Estimates, from a fitted model

Columns: ML-estimated static dielectric constant; ML-estimated linear thermal expansion coefficient [10⁻⁶/K]; ML-estimated point of fusion [K]; ML-estimated volume per atom V₀ [Å³]; ML-estimated band gap [electronvolts]
Sm2NiO4 | 24 12 2200 12.60 3.40
Sr2PdS3 | 12 13 1600 23.6 1.25
beryllium magnesium fluoride Be0.25Mg0.75F2 | 5.3 11 1300 10.70 11.85
barium tin magnesium oxide Ba3SnMgO6 | 15 12 1900 15.76 3.98
Bi4C3S12 | 34 17 860 22.6 1.67
Ba0.8Sr0.2Ti0.33Hf0.67O3 | 79 9 2400 13.82 3.59
TbTiTa0.8P0.2O6 | 30 6.4 1900 12.14 3.52
Ba3Bi3Br9I2Si | 15 26 770 36.2 1.91